Machine-learning estimates, not calculations

Q: What does ML-predicted r2SCAN+rVV10 give for zinc-blende ZnTe(110)/rhombohedral Ba2BiSbO6(0001)?
A: The work per unit area to separate the interface into two free surfaces is 0.4 J/m^2.

Q: What does ML-predicted r2SCAN+rVV10 give for cubic Mo3Si(100)/monoclinic NbSe3(001)?
A: The work per unit area to separate the interface into two free surfaces is 2.38 J/m^2.

Q: What does ML-predicted r2SCAN+rVV10 give for P63/mmc Sr(10-11) on I4/mcm Ta2Si(101)?
A: The work per unit area to separate the interface into two free surfaces is 1.85 J/m^2.

Task: estimate the ML-predicted r2SCAN+rVV10 result for 1T-PtTe2(0001)/trigonal Ge2Sb2Te5(0001) (remark: this method failed a lab check: work of separation).
Answer: work per unit area to separate the interface into two free surfaces 0.43 J/m^2

Task: estimate the ML-predicted r2SCAN+rVV10 result for Pnnm PtGe2(010) on C2/m Ga2O3(100) (remark: this method failed a lab check: work of separation).
Answer: work per unit area to separate the interface into two free surfaces 0.94 J/m^2

Q: What does ML-predicted r2SCAN+rVV10 give for monoclinic Pt3Si(11-1)/orthorhombic FeSe2(001) (remark: this method failed a lab check: work of separation)?
A: The work per unit area to separate the interface into two free surfaces is 2.16 J/m^2.

Q: What does ML-predicted r2SCAN+rVV10 give for face-centered cubic Ag(110)/bcc Nb(110)?
A: The work per unit area to separate the interface into two free surfaces is 2.9 J/m^2.

Q: What does ML-predicted r2SCAN+rVV10 give for Pm-3m BaMoO3(110) on Pnnm Pd2B(101)?
A: The work per unit area to separate the interface into two free surfaces is 1.11 J/m^2.

Task: estimate the ML-predicted r2SCAN+rVV10 result for CuPd(110) on N-ended TaN(11−21) (ε-TaN structure) (remark: this method has passed no lab check, and failed one on pairs that react).
Answer: reversible work per unit area to separate the interface into two free surfaces 2.8 J/m^2

Task: estimate the ML-predicted r2SCAN+rVV10 result for hexagonal NbN(10-10)/tetragonal CaO2(001) (remark: this method failed a lab check: work of separation).
Answer: work per unit area to separate the interface into two free surfaces 0.67 J/m^2

Q: What does ML-predicted r2SCAN+rVV10 give for cubic C(111)/cubic AlP(110)?
A: The work per unit area to separate the interface into two free surfaces is 3.09 J/m^2.

Q: What does ML-predicted r2SCAN+rVV10 give for Fm-3m Cu(100) on Pnma SrCaSi(101) (remark: this method failed a lab check: work of separation)?
A: The work per unit area to separate the interface into two free surfaces is 2.01 J/m^2.

Task: estimate the ML-predicted r2SCAN+rVV10 result for P42/mnm CrO2(101) on I-42d CuBSe2(101) (remark: this method failed a lab check: work of separation).
Answer: work per unit area to separate the interface into two free surfaces 1.1 J/m^2

Task: estimate the ML-predicted r2SCAN+rVV10 result for kesterite Cu2ZnGeTe4(001)/rock-salt TbN(100).
Answer: work per unit area to separate the interface into two free surfaces 1.08 J/m^2

Q: What does ML-predicted r2SCAN+rVV10 give for C15 PrMg2(111)/hexagonal AlN(0001)A (remark: this method failed a lab check: work of separation)?
A: The work per unit area to separate the interface into two free surfaces is 3.24 J/m^2.

Task: estimate the ML-predicted r2SCAN+rVV10 result for MoSi2-type TaNi2(001)/tetragonal GeO2(100) (remark: this method failed a lab check: work of separation).
Answer: work per unit area to separate the interface into two free surfaces 1.62 J/m^2